Estimated by a model fitted to DFT

[estimated HSE06] zinc-blende GaP in F-43m, Sc_Ga-Zr_Ga complex: binding energy for E_F pinned at mid-gap = 0.09 eV
[ML-HSE06] hexagonal La2O3 in P-3m1, B_La-F_O complex: binding energy (positive if they attract) (B_La(-3) + F_O(-1) → B_La–F_O(-4)) = 0.78 eV
[ML-estimated HSE06] monoclinic HfO2 in P21/c, Mo on Hf's site next to Zr on Hf's site: energy gain upon Mo_Hf(+1) + Zr_Hf(0) → Mo_Hf–Zr_Hf(+1) = -0.02 eV
[estimated HSE06] periclase (MgO), Cl at an interstitial site as a nearest neighbour of the P-on-Mg substitution: binding energy of the complex formed via P_Mg(+2) + Cl_i(+1) → P_Mg–Cl_i(+3) = 0.56 eV
[ML-HSE06] α-GaN, N on Ga's site next to interstitial Cu: binding energy with the Fermi level at mid-gap = 1.58 eV
[ML-predicted HSE06] monoclinic ZrO2, interstitial Co beside Ta on the Zr site: binding energy at E_F = the host's own trapped hole's level = -0.41 eV
[estimated HSE06] 4H-SiC, B on C's site next to interstitial F: energy lowering upon pairing, B_C(0) + F_i(+1) → B_C–F_i(+1) = 2.17 eV
[estimated HSE06] bulk 2H-MoS2, Be on Mo's site next to Y on Mo's site: binding energy of the pair in charge state -1 = 1.32 eV